Estimates for ideal, clean interfaces

{"compound": "LaCuO3(01-12) (R-3c)/HgF2(100) (Fm-3m) interface", "method": "estimated r2SCAN+rVV10", "remark": "this method failed a lab check: work of separation", "work of separation [J m⁻²]": 2.22}
{"compound": "Co2MnSi(211) (Fm-3m)/NbIr3(100) (Pm-3m) interface", "method": "estimated r2SCAN+rVV10", "work of separation [J m⁻²]": 4.99}
{"compound": "Cmcm ScSi(010) on P-3m1 Ag2F(10-10)", "method": "estimated r2SCAN+rVV10", "work of separation [J m⁻²]": 2.65}
{"compound": "Ag(100) (Fm-3m)/K3Sb(10-11) (P6_3/mmc) interface", "method": "estimated r2SCAN+rVV10", "remark": "this method failed a lab check: work of separation", "work of separation [J m⁻²]": 0.8}
{"compound": "TiN(100) (Fm-3m)/MgSc2S4(100) (Fd-3m) interface", "method": "estimated r2SCAN+rVV10", "remark": "this method failed a lab check: work of separation", "work of separation [J m⁻²]": 0.81}
{"compound": "SnO2(100) (P4_2/mnm)/KBr(110) (Fm-3m) interface", "method": "estimated r2SCAN+rVV10", "work of separation [J m⁻²]": 0.72}
{"compound": "Mo2N(001) (I4_1/amd)/LaSn3(100) (Pm-3m) interface", "method": "estimated r2SCAN+rVV10", "work of separation [J m⁻²]": 2.17}
{"compound": "P6/mmm BaAg5(0001) on P63/mmc V2AlC(0001)", "method": "estimated r2SCAN+rVV10", "work of separation [J m⁻²]": 3.08}
{"compound": "TaNi2(112) (I4/mmm)/NiSi(111) (Pnma) interface", "method": "estimated r2SCAN+rVV10", "work of separation [J m⁻²]": 4.33}
{"compound": "MoB2(01-12) (R-3m)/HfB2(0001) (P6/mmm) interface", "method": "estimated r2SCAN+rVV10", "work of separation [J m⁻²]": 4.6}
{"compound": "Co2MnGa(100) (Fm-3m)/PdCoO2(01-15) (R-3m) interface", "method": "estimated r2SCAN+rVV10", "work of separation [J m⁻²]": 3.86}
{"compound": "AcH2(111) (Fm-3m)/BiPO4(0001) (P3_121) interface", "method": "estimated r2SCAN+rVV10", "remark": "this method failed a lab check: work of separation", "work of separation [J m⁻²]": 1.81}
{"compound": "ZnSnAs2(110) (I-42d)/ScF3(110) (Pm-3m) interface", "method": "estimated r2SCAN+rVV10", "work of separation [J m⁻²]": 0.75}
{"compound": "Zn(0001) (P6_3/mmc)/Ir(111) (Fm-3m) interface", "method": "estimated r2SCAN+rVV10", "work of separation [J m⁻²]": 4.17}
{"compound": "Ta2N(10-10) (P-31m)/YAg(110) (Pm-3m) interface", "method": "estimated r2SCAN+rVV10", "work of separation [J m⁻²]": 2.78}
{"compound": "Im-3m Fe(100) on Pnma SnS(100)", "method": "estimated r2SCAN+rVV10", "remark": "this method failed a lab check: work of separation", "work of separation [J m⁻²]": 1.67}
{"compound": "CaSb2O6(10-11) (P-31m)/KCuO2(010) (Cmcm) interface", "method": "estimated r2SCAN+rVV10", "work of separation [J m⁻²]": 0.33}
{"compound": "LaGa2(10-11) (P6/mmm)/La2BiO2(101) (I4/mmm) interface", "method": "estimated r2SCAN+rVV10", "work of separation [J m⁻²]": 1.47}
{"compound": "Ti5Si3(0001) (P6_3/mcm)/Tm2O2S(0001) (P-3m1) interface", "method": "estimated r2SCAN+rVV10", "remark": "this method failed a lab check: work of separation", "work of separation [J m⁻²]": 2.27}
{"compound": "YSi(001) (Cmcm)/ZrO2(110) (P2_1/c) interface", "method": "estimated r2SCAN+rVV10", "remark": "this method failed a lab check: work of separation", "work of separation [J m⁻²]": 1.27}
{"compound": "Pd3Te2(010) (Cmcm)/YP(100) (Fm-3m) interface", "method": "estimated r2SCAN+rVV10", "work of separation [J m⁻²]": 1.59}
{"compound": "Mo5Si3(101) (I4/mcm)/TaSb2(10-1) (C2/m) interface", "method": "estimated r2SCAN+rVV10", "work of separation [J m⁻²]": 2.38}
{"compound": "YRh2(100) (Fd-3m)/Na2Te(110) (Fm-3m) interface", "method": "estimated r2SCAN+rVV10", "remark": "this method failed a lab check: work of separation", "work of separation [J m⁻²]": 1.15}
{"compound": "Pnma Pd3B(001) on P21/c MoO2(10-1)", "method": "estimated r2SCAN+rVV10", "work of separation [J m⁻²]": 1.28}
{"compound": "I41/amd Sn(101) on C2/m SrBi2O4(100)", "method": "estimated r2SCAN+rVV10", "remark": "this method failed a lab check: work of separation", "work of separation [J m⁻²]": 0.37}
{"compound": "W(110) (Pm-3n)/Rb2PbCl6(110) (Fm-3m) interface", "method": "estimated r2SCAN+rVV10", "remark": "this method failed a lab check: work of separation", "work of separation [J m⁻²]": 1.96}
{"compound": "ScAl3(110) (Pm-3m)/Fe(110) (Im-3m) interface", "method": "estimated r2SCAN+rVV10", "work of separation [J m⁻²]": 3.72}
{"compound": "MnAl(201) (P4/mmm)/Pt(100) (Fm-3m) interface", "method": "estimated r2SCAN+rVV10", "work of separation [J m⁻²]": 5.11}
{"compound": "MgCu2(110) (Fd-3m)/Cu(110) (Fm-3m) interface", "method": "estimated r2SCAN+rVV10", "work of separation [J m⁻²]": 3.57}
{"compound": "P63/mmc Os(10-10) on P6/mmm CoSn(10-10)", "method": "estimated r2SCAN+rVV10", "work of separation [J m⁻²]": 4.78}
{"compound": "ZrGe(001) (Pnma)/Cr(100) (Im-3m) interface", "method": "estimated r2SCAN+rVV10", "work of separation [J m⁻²]": 2.43}
{"compound": "Na(100) (Im-3m)/La2O2S(0001) (P-3m1) interface", "method": "estimated r2SCAN+rVV10", "remark": "this method failed a lab check: work of separation", "work of separation [J m⁻²]": 0.38}